Machine-learning estimates, not calculations

1. Fd-3m LaPt2(111) on P21/m ZrSe3(001): ML-estimated r²SCAN+rVV10 (remark: this method failed a lab check: work of separation) ideal work of separation (W_sep) 1.7 J m-2
2. Ni2Ge(100) grown on NiAs(10-11): ML-estimated r²SCAN+rVV10 ideal work of separation (W_sep) 2.5 J m-2
3. Ti2GaC(0001) grown on TaAs(101): ML-estimated r²SCAN+rVV10 ideal work of separation (W_sep) 4 J m-2
4. Ti5Se4(100) grown on Pr2O2Se(0001): ML-estimated r²SCAN+rVV10 (remark: this method failed a lab check: work of separation) ideal work of separation (W_sep) 0.7 J m-2
5. Pm-3m HfIr3(111) on P-3m1 ZrTe2(0001): ML-estimated r²SCAN+rVV10 ideal work of separation (W_sep) 1.3 J m-2
6. Pb(100) grown on Ni(100): ML-estimated r²SCAN+rVV10 ideal work of separation (W_sep) 2.7 J m-2
7. P4/mmm CuAu(001) on I41/amd ZrSiO4(100): ML-estimated r²SCAN+rVV10 (remark: this method failed a lab check: work of separation) ideal work of separation (W_sep) 1.1 J m-2
8. P4/nmm BaHCl(001) on I-42m Cu2CdSiTe4(001): ML-estimated r²SCAN+rVV10 ideal work of separation (W_sep) 0.4 J m-2
9. TaO2(110) grown on ZnGeP2(110): ML-estimated r²SCAN+rVV10 (remark: this method failed a lab check: work of separation) ideal work of separation (W_sep) 1 J m-2
10. Nd2O2Se(0001) grown on Bi2O2S(021): ML-estimated r²SCAN+rVV10 ideal work of separation (W_sep) 0.8 J m-2
11. F-43m GaSb(110) on I4/mmm Ba2SnO4(001): ML-estimated r²SCAN+rVV10 ideal work of separation (W_sep) 0.3 J m-2
12. Th2N2Te(101) grown on Tb2O2Te(101): ML-estimated r²SCAN+rVV10 ideal work of separation (W_sep) 2 J m-2